| crystal | symmetry | method | spectral reflectance R(λ) at 650 nm [%] |
|---|---|---|---|
| FeGa2Ir2Ni6Y12 | I-4m2 | ML-r2SCAN | 51.6 |
| Bi15La2Nb4Pr3Ta6 | C2/c | ML-r2SCAN+rVV10 | 50.8 |
| Au2Ca3EuPd2 | P-3 | ML-r2SCAN | 56.5 |
| Pr3SbTe2 | Immm | ML-r2SCAN | 20.8 |
| Mn20Nb8Ta3Ti9 | C2 | ML-r2SCAN | 59.8 |
| Al2MgY3 | Fm-3m | ML-r2SCAN | 59.8 |
| CCrGaTi | P42mc | ML-r2SCAN | 51.4 |
| As2CaPd2Y | C222 | ML-r2SCAN | 40.1 |
| Al3Ni5 | Cmmm | ML-r2SCAN | 63.6 |
| Nb5Ta2 | C2/m | ML-r2SCAN | 53.6 |
| Ag6MgSr | C2/m | ML-r2SCAN | 82.0 |
| GaIn2Ti9 | P4/mmm | ML-r2SCAN | 57.9 |
| Ag6As5Ba2 | Pmm2 | ML-r2SCAN | 39.2 |
| CuHf5Ni2 | I4/mcm | ML-r2SCAN | 62.5 |
| CaGaZr2 | Cmcm | ML-r2SCAN | 55.6 |
| CsScBi9As3Pt13 | Fm-3m | ML-r2SCAN | 58.0 |
| B2Co23GdGe7 | P3 | ML-r2SCAN | 57.6 |
| Cs2Ir4PdSi3 | Pmm2 | ML-r2SCAN | 43.0 |
| CrMnPd6 | P4/mmm | ML-r2SCAN | 62.8 |
| Ga5Y4 | P63/mcm | ML-r2SCAN | 58.1 |
| RbMgSn2B2Ir4 | Pmc21 | ML-r2SCAN | 42.8 |
| Au7Ir2Zn2 | C2/m | ML-r2SCAN | 62.9 |
| Au4Mg4Ta3 | P-3m1 | ML-r2SCAN | 61.7 |
| Al6Au2Zn | C2/m | ML-r2SCAN | 71.9 |